Approximate values from a learned model for known or invented materials

Sc6MoO12 [R-3], interstitial Sc, in the growth that favours it most by ML-r2SCAN with HSE06 band edges (remark: further charges may be stable) => formation energy with the Fermi level at midgap 0.54 eV